# Output of a DFT surrogate for real and hypothetical materials (not first-principles results)

crystal, symmetry, functional, remark, result
amorphous hafnium potassium oxide (Hf₀.₆₄K₀.₃₆O₁.₄₆), -, ML-r2SCAN, a learned potential made the glass, static dielectric constant 14.0
monolayer WSSe (S side down) on Sb(0001), -, ML-r2SCAN+rVV10, -, ideal work of separation (unrelaxed) 0.25 J/m2
NaSnP₃O₉, "P1̄, No. 2", ML-r2SCANh, -, electronic contribution to the dielectric constant 2.70
rubidium barium plutonium oxide (Rb₃Ba₂PuO₆), "C2/m, No. 12", ML-HSE06, -, estimated band gap E_g 3.11 eV